Within ML-r2SCAN+rVV10, the CoPd3Te8 (40-1) surface in C2/m, no. 12 is found to have a WF of 4.95 eV.